ML estimates for real and hypothetical materials.

Within ML-r2SCAN meta-GGA, ScIn₃/InAs(001) is found to have an interface energy of 0.23 J/m².

Within ML-r²SCAN+rVV10, Fr₂K₁₀Sn₃As₈(201̄) (space group P2₁) is found to have an ionization potential of 2.26 eV.

Within ML-r²SCAN+rVV10, Rb₃K₄NaBr₈ (space group R3̄m) is found to have an electron effective mass of 0.38 m_e.

the Ti₂CCl₂/single-layer WS₂ junction was studied in ML-r²SCAN+rVV10, where its unrelaxed work of separation equals 0.30 J/m².

Within ML-r²SCAN+rVV10, the Cu(100)/single-layer Bi₂Se₃ junction is found to have a unrelaxed work of separation of 1.52 J/m².

Li₆SeBr₄(011̄2) (space group R3̄c) was studied in ML-r²SCAN+rVV10, where its ionization potential equals 5.57 eV.

A tellurium atom occupying a bromine lattice site (Te_Br) in SrBiO₂Br (space group Cmcm) was studied in ML-HSE06 hybrid DFT (remark: further charges may be stable), where its transition level above valence band (+1/0) equals 0.88 eV.

Within ML-r2SCAN meta-GGA, Tl2SeO4 (space group Cmc21) is found to have a hole mass of 1.92 m_e.